Approximate values from a learned model:

Hg6Te3Pb2I13 (space group P21) was studied in ML-r²SCAN+rVV10 shifted to the HSE06 gap, where its optical anisotropy Δn (589 nm) equals 0.240.
Within ML-r²SCAN shifted to the HSE06 gap, SrY$_{2}$ZnS$_{5}$ (space group I4/mcm, no. 140) is found to have an optical anisotropy Δn (589 nm) of 0.033.
Cs$_{3}$Mo$_{2}$O$_{6}$Br$_{3}$ (space group P6$_{3}$/mmc, no. 194) was studied in ML-r²SCAN shifted to the HSE06 gap, where its optical anisotropy Δn (589 nm) equals 0.098.
Within ML-r²SCAN+rVV10 shifted to the HSE06 gap, BaMnSn$_{2}$Se$_{4}$ (space group P2/m, no. 10) is found to have an optical anisotropy Δn (589 nm) of 0.32.
GdScB$_{2}$O$_{6}$ (space group Amm2, no. 38) was studied in an ML model of an independent-particle absorption spectrum (r²SCAN, shifted to HSE06's gap), where its optical anisotropy Δn (589 nm) equals 0.062.
Within ML-r²SCAN+U+rVV10 shifted to the HSE06 gap, RbSrMnCl$_{6}$ (space group C2, no. 5) is found to have an optical anisotropy Δn (589 nm) of 0.241.
Within ML-r²SCAN+rVV10 shifted to the HSE06 gap, KGa$_{8}$Ag$_{7}$I$_{16}$Cl$_{16}$ (space group P1, no. 1) is found to have an optical anisotropy Δn (589 nm) of 0.057.
YBiO$_{3}$ (space group R$\bar{3}$, no. 148) was studied in ML-r²SCAN shifted to the HSE06 gap, where its optical anisotropy Δn (589 nm) equals 0.049.
LiPt$_{3}$(SN$_{4}$)$_{6}$ (space group R3, no. 146) was studied in ML-r²SCAN shifted to the HSE06 gap, where its optical anisotropy Δn (589 nm) equals 0.30.
C$_{20}$H$_{16}$Br$_{2}$NiN$_{8}$O$_{8}$ (space group P$\bar{1}$, no. 2) was studied in ML-r²SCAN+rVV10 shifted to the HSE06 gap, where its optical anisotropy Δn (589 nm) equals 0.46.
Within ML-r²SCAN+U+rVV10 shifted to the HSE06 gap, KSrPbBr5 (space group C2/c) is found to have an optical anisotropy Δn (589 nm) of 0.054.
LiCa$_{4}$Y$_{2}$Np$_{2}$PtF$_{21}$ (space group P2$_{1}$, no. 4) was studied in ML-r²SCAN shifted to the HSE06 gap, where its optical anisotropy Δn (589 nm) equals 0.037.
K$_{2}$YTa$_{5}$O$_{15}$ (space group P4/mbm, no. 127) was studied in ML-r²SCAN shifted to the HSE06 gap, where its optical anisotropy Δn (589 nm) equals 0.029.
Within ML-r²SCAN+rVV10 shifted to the HSE06 gap, Cs2CuVS4 (space group C2/c) is found to have an optical anisotropy Δn (589 nm) of 0.46.
Within ML-r²SCAN shifted to the HSE06 gap, InHfSbS$_{5}$ (space group P3m1, no. 156) is found to have an optical anisotropy Δn (589 nm) of 0.71.
Within ML-r²SCAN shifted to the HSE06 gap, Ag2MgNb2F14 (space group C2/m) is found to have an optical anisotropy Δn (589 nm) of 0.039.
PbMgSe$_{2}$O$_{8}$ (space group P$\bar{3}$m1, no. 164) was studied in ML-r²SCAN shifted to the HSE06 gap, where its optical anisotropy Δn (589 nm) equals 0.032.
Within ML-r²SCAN+rVV10 shifted to the HSE06 gap, N$_{13}$H$_{6}$STe$_{5}$ (space group P$\bar{1}$, no. 2) is found to have an optical anisotropy Δn (589 nm) of 1.10.
Within ML-r²SCAN+rVV10 shifted to the HSE06 gap, CsRbAs$_{2}$S$_{4}$ (space group C2, no. 5) is found to have an optical anisotropy Δn (589 nm) of 0.40.
Within ML-r²SCAN+U shifted to the HSE06 gap, ScSnMoO$_{6}$ (space group P4$_{2}$nm, no. 102) is found to have an optical anisotropy Δn (589 nm) of 0.109.
GdBiO3 (space group P42/m) was studied in ML-r²SCAN shifted to the HSE06 gap, where its optical anisotropy Δn (589 nm) equals 0.045.
Within ML-r²SCAN+rVV10 shifted to the HSE06 gap, Sr$_{3}$CoUSe$_{6}$ (space group R$\bar{3}$c, no. 167) is found to have an optical anisotropy Δn (589 nm) of 0.39.
Within ML-r²SCAN shifted to the HSE06 gap, CsCd(OCN)$_{3}$ (space group P2$_{1}$/c, no. 14) is found to have an optical anisotropy Δn (589 nm) of 0.26.
AgSH (space group Ama2, no. 40) was studied in ML-r²SCAN shifted to the HSE06 gap, where its optical anisotropy Δn (589 nm) equals 0.117.
Ba$_{2}$CaWO$_{6}$ (space group P2$_{1}$, no. 4) was studied in ML-r²SCAN shifted to the HSE06 gap, where its optical anisotropy Δn (589 nm) equals 0.0092.
Within ML-r²SCAN shifted to the HSE06 gap, RbLi₆SbO₆ (space group R3̄m, no. 166) is found to have an optical anisotropy Δn (589 nm) of 0.0199.
Cs$_{6}$Rb$_{4}$Hg$_{5}$S$_{10}$ (space group P1, no. 1) was studied in ML-r²SCAN+rVV10 shifted to the HSE06 gap, where its optical anisotropy Δn (589 nm) equals 0.240.
HoHCl$_{2}$ (space group P6$_{3}$/mmc, no. 194) was studied in ML-r²SCAN+rVV10 shifted to the HSE06 gap, where its optical anisotropy Δn (589 nm) equals 0.099.
KH$_{2}$AsO$_{4}$ (space group P2$_{1}$/m, no. 11) was studied in ML-r²SCAN shifted to the HSE06 gap, where its optical anisotropy Δn (589 nm) equals 0.055.
C₁₂H₁₃CaNO₆S₂ (space group P2₁, No. 4) was studied in ML-r²SCAN+rVV10 shifted to the HSE06 gap, where its optical anisotropy Δn (589 nm) equals 0.170.
CoF$_{4}$ (space group R$\bar{3}$m, no. 166) was studied in ML-r²SCAN+U shifted to the HSE06 gap, where its optical anisotropy Δn (589 nm) equals 0.215.
CdMn2O3 (space group P-1) was studied in ML-r²SCAN+U shifted to the HSE06 gap, where its optical anisotropy Δn (589 nm) equals 0.104.